Estimates, from a fitted model

compound | ML-estimated mean atomic volume [Å^3]
GdK3O12Se3 | 16.26
AlIn2NbO13Zr3 | 11.61
BaVCoP2O9 (space group Pbca) | 13.00
Eu2F5Fe3O8Si2 | 12.13
Ni4O2Sr3Ta4 | 17.54
Se7Sm2Tc2 | 22.5
In0.1Ga0.9Sb | 29.1
RbInSnSe4 | 32.9
Au5Gd | 19.26
Ca2O14SrTe4Ti | 14.81
Mn2NSi4 (space group Immm) | 12.15
Ag2O7SrTa2 (space group I4/mmm) | 13.49
Ga2Pt2Yb3 | 20.6
O12Pd3SrTa4 | 12.00
SrCu2As2H4S10 | 18.97
CaScPbF7 | 13.48
Ge2LiY | 19.48
As2Ca4I3 | 32.0
GaRb3S3 | 31.0
CoGeLi2Se4 (space group I-42m) | 22.8
K2VNaS4 | 26.4
LaSb3 | 29.5
BiCdFS2 | 20.8
F4H2LiMnO | 9.85